Zn2CrReO6 (I4/mmm)
functional: ML-r2SCAN+U shifted to the HSE06 gap
direct absorption at 589 nm: 6.1 per μm

Ag2CuAlF6 (#12)
functional: ML-r2SCAN shifted to the HSE06 gap
direct absorption at 589 nm: 0.0 per μm

O8H16PdN8Pt (#2)
functional: ML-r2SCAN+rVV10 shifted to the HSE06 gap
direct absorption at 589 nm: 0.0 per μm

Ca3Cu2O4I2 (#139)
functional: ML-r2SCAN+rVV10 shifted to the HSE06 gap
direct absorption at 589 nm: 0.0 per μm

C22H16Ni2CuN8O8 (#2)
functional: ML-r2SCAN+rVV10 shifted to the HSE06 gap
direct absorption at 589 nm: 0.0 per μm

CsSc4RuPb2I9 (#1)
functional: ML-r2SCAN+rVV10 shifted to the HSE06 gap
direct absorption at 589 nm: 4.1 per μm

RaZrSO5 (#6)
functional: ML-r2SCAN+rVV10 shifted to the HSE06 gap
direct absorption at 589 nm: 0.0 per μm

C8H10N4NiO6S2 (#2)
functional: ML-r2SCAN+rVV10 shifted to the HSE06 gap
direct absorption at 589 nm: 0.0 per μm

SrNbF7 (P21/m)
functional: ML-r2SCAN shifted to the HSE06 gap
direct absorption at 589 nm: 0.0 per μm

CsK2Au3P2 (#166)
functional: ML-r2SCAN+rVV10 shifted to the HSE06 gap
direct absorption at 589 nm: 8.8 per μm

GaCuBi2Cl10 (R3)
functional: ML-r2SCAN shifted to the HSE06 gap + spin-orbit coupling
direct absorption at 589 nm: 0.0 per μm

SrCa3Te2Se2 (#82)
functional: ML-r2SCAN+rVV10 shifted to the HSE06 gap
direct absorption at 589 nm: 0.0 per μm